Properties predicted by machine learning:

When orthorhombic SrCaSi (001) with a bcc Na (110) overlayer is calculated with ML-r2SCAN+rVV10 (remark: this method failed a lab check), the W_sep is 0.64 J/m².
We ran ML-r2SCAN+rVV10 with HSE06 band edges on tetragonal ZrSiSe (001) on top of perovskite SrBiO3 (10-1) (remark: this method failed a lab check) and found that its electron Schottky barrier is 0.03 eV.
We ran ML-HSE06 on a learned potential's paths on S migration by the vacancy mechanism in Tl2MgS2 (space group Ibam) (path: the easiest) and found that its migration barrier is 0.61 eV.
We ran ML-hybrid DFT (HSE06) on Ba6YMn(BO3)6 (space group P-1) and found that its predicted E_gap is 2.95 eV.
When CaY2Te4 (space group Pnma) (temperature: 300) is calculated with ML-DFT (r2SCAN), the r2SCAN-BTE orientationally averaged lattice thermal conductivity at 300 K in the isotopically pure limit is 1.61 W m⁻¹ K⁻¹.
When amorphous Si86La14 oxide is calculated with ML-r2SCAN+rVV10 (remark: a learned potential made the glass), the mass density is 2.87 g/cm3.
We ran ML-r2SCAN with HSE06 band edges on a vacancy on the hydrogen sublattice (V_H) in BaPtH3 (space group I4/mmm) (growth conditions most conducive to defect formation) (remark: further charges may be stable) and found that its midgap formation energy is 0.51 eV.
When Mg2NiPt3Si4 (space group P-4m2) is calculated with ML-DFT (r2SCAN), the plasma energy is 4.98 eV.
We ran ML-DD-RSH-CAM on a vacancy on the nitrogen sublattice (V_N) in Si17H17NO4Cu (space group Fdd2) (remark: further charges may be stable) and found that its transition level ε(-1/0) measured from the VBM is 2.90 eV.
We ran ML-DFT (r2SCAN) on the (010) surface of SrCa2TeO6 (space group C2/c) (from the bulk band edges) and found that its ionisation energy is 5.66 eV.
We ran ML-DFT (r2SCAN) on the (10-11) surface of Ru3Si4 (space group P-3m1) and found that its work function Φ is 4.82 eV.
We ran ML-DFT (r2SCAN) on Ti2Bi2Pd11C7 (space group R3m) and found that its shear modulus is 46.1 GPa.
We ran ML-hybrid DFT (HSE06) on melt-quenched amorphous Ge0.46Sb0.45As0.09 (remark: a learned potential made the glass) and found that its predicted bandgap energy with band tails omitted is 1.32 eV.
When the SrxPb1−xSnO3 (x = 0.5)–KTaxNb1−xO3 (x = 0.5) heterointerface on NdScO3(001) is calculated with an ML model of a dielectric-dependent hybrid + spin-orbit coupling (remark: this method failed a lab check), the electron barrier from Sr0.5Pb0.5SnO3 into KTa0.5Nb0.5O3 is -0.59 eV.
When hexagonal Ti (0001) on top of cubic InP (111)A, coincidence cell 2 is calculated with ML-r2SCAN+rVV10 with HSE06 band edges (remark: this method failed a lab check), the electron Schottky barrier is 0.54 eV.
We ran ML-DFT (r2SCAN) on the (001) surface plane of Sr3Ca3La2W2N10 (space group P1) and found that its ionisation energy is 2.53 eV.